Machine-learning estimates, not calculations

Within ML-HSE06, Ta diffusing interstitially in SnO in P4/nmm, No. 129 (tetragonal, +2 charge state) is found to have a migration barrier of 1.01 eV. Within surrogate HSE06, Cr diffusing interstitially in Al₂O₃ in R3̄c, No. 167 (corundum, neutral) is found to have a migration barrier of 2.61 eV. Within ML-HSE06, C diffusing interstitially in ZnSe in F4̄3m, No. 216 (zinc-blende, neutral) is found to have a migration barrier of 1.17 eV. Bi diffusing interstitially in YF₃ in Pnma, No. 62 (orthorhombic, +1 charge state) was studied in estimated HSE06, where its migration barrier equals 0.97 eV. Mn diffusing interstitially in In₂O₃ in Ia3̄, No. 206 (bixbyite, +1 charge state) was studied in surrogate r²SCAN, where its migration barrier equals 0.83 eV. Migration of the N_O–V_O pair in ZrO₂ in P4₂/nmc, No. 137 (tetragonal, +1 charge state) was studied in ML-estimated HSE06, where its migration barrier equals 1.15 eV. O migration by the vacancy mechanism in Ni in Fm-3m (fcc, on Ni's site, paired with a vacancy of Ni) was studied in ML-r²SCAN, where its migration barrier equals 0.96 eV. Br diffusing interstitially in ZnS in F4̄3m, No. 216 (zinc-blende, -1 charge state) was studied in ML-predicted r²SCAN, where its migration barrier equals 0.73 eV. Migration of the Be_Al–V_Al pair in Al in Fm3̄m, No. 225 (fcc) was studied in surrogate r²SCAN, where its migration barrier equals 1.22 eV. Within estimated r²SCAN, Hf migration by the interstitial mechanism in Y3Al5O12 in Ia-3d (garnet, charge +4) is found to have a migration barrier of 1.63 eV. Y diffusing interstitially in CaF₂ in Fm3̄m, No. 225 (fluorite-type, +3 charge state) was studied in ML-estimated r²SCAN, where its migration barrier equals 2.97 eV. Zr migration by the interstitial mechanism in CdTe in F-43m (zinc-blende, charge +4) was studied in ML-r²SCAN, where its migration barrier equals 1.55 eV. Ag diffusing interstitially in Cu₂O in Pn3̄m, No. 224 (cuprite, +1 charge state) was studied in ML-r²SCAN, where its migration barrier equals 0.18 eV. Within ML-estimated HSE06, Au diffusing interstitially in LiTaO₃ in R3c, No. 161 (rhombohedral, +1 charge state) is found to have a migration barrier of 1.23 eV. Within ML-estimated r²SCAN, I diffusing interstitially in ordered Si₀.₅Ge₀.₅ in F4̄3m, No. 216 (ordered zinc-blende, +1 charge state) is found to have a migration barrier of 1.8 eV. Br diffusing interstitially in HfSiO₄ in I4₁/amd, No. 141 (zircon-type, +3 charge state) was studied in estimated r²SCAN, where its migration barrier equals 1.29 eV. Ga diffusing interstitially in MoS₂ in P6₃/mmc, No. 194 (bulk 2H, +3 charge state) was studied in estimated r²SCAN, where its migration barrier equals 1.2 eV. Mg diffusing interstitially in Si₂N₂O in Cmc2₁, No. 36 (orthorhombic, neutral) was studied in ML-estimated HSE06, where its migration barrier equals 0.67 eV. Pt migration by the interstitial mechanism in InP in F-43m (zinc-blende, charge +1) was studied in ML-HSE06, where its migration barrier equals 0.63 eV. Within estimated r²SCAN, N diffusing interstitially in GaP in F4̄3m, No. 216 (zinc-blende, -1 charge state) is found to have a migration barrier of 1.45 eV. Within surrogate r²SCAN, Nb migration by the vacancy mechanism in Ga2O3 in C2/m (β-phase, on Ga's site, paired with a vacancy of Ga, charge -1) is found to have a migration barrier of 2.65 eV. Migration of the P_O–V_O pair in MgO in Fm3̄m, No. 225 (rock-salt, -1 charge state) was studied in ML-r²SCAN, where its migration barrier equals 4.92 eV. Within estimated r²SCAN, migration of the La_Y–V_Y pair in YOF in R3̄m, No. 166 (rhombohedral, -3 charge state) is found to have a migration barrier of 3.16 eV. Migration of the Ag_Zn–V_Zn pair in ZnTe in F4̄3m, No. 216 (zinc-blende, -1 charge state) was studied in surrogate r²SCAN, where its migration barrier equals 1.35 eV.